# Neural-network predictions for real and hypothetical materials

When a SrSnO3/KNb0.75Ta0.25O3 heterostructure, pseudomorphic on SrHfO3(001) is calculated with an ML model of a dielectric-dependent hybrid + spin-orbit coupling (remark: this method failed a lab check), the ΔEc (KTa0.25Nb0.75O3 relative to SrSnO3) is -0.52 eV.

When trigonal Li3Ca8MnSn12 (#164) is calculated with ML-HSE06, the estimated bandgap energy is 0.00 eV.

We ran ML-r²SCAN on the V_N× defect in tetragonal Mn4ZrN5 (#87) (N-rich regime) and found that its E_form is 0.95 eV.

When triclinic HfMnO4 (#2) is calculated with ML-r²SCAN, the direction-averaged coefficient of linear thermal expansion (CLTE) at room temperature is 5.5 ppm/°C.

We ran ML-r2SCAN+rVV10 with HSE06 band edges on P-62m Pd2Si(11-21)/Fm-3m Li2Se(110) (remark: this method failed a lab check) and found that its n-type barrier height is 1.63 eV.

When β-In0.5Ga1.5O3/β-Al0.25In0.25Ga1.5O3 on β-Al0.75In0.25GaO3(001) is calculated with an ML model of a dielectric-dependent hybrid + spin-orbit coupling (remark: this method failed a lab check), the ΔEv (β-In0.5Ga1.5O3 relative to β-Al0.25In0.25Ga1.5O3) is 0.11 eV.

We ran ML-r²SCAN on a dilute B impurity in tetragonal tin (#141) and found that its heat of solution ΔH_sol from the pure element is 2.26 eV.

When an a-Sc0.8Ba0.2O0.85N0.37/GaN stack is calculated with ML-r2SCAN with hybrid band edges (remark: a learned potential made the glass; this method failed a lab check), the conduction band offset (Sc0.8Ba0.2O0.85N0.37 relative to GaN) is 1.19 eV.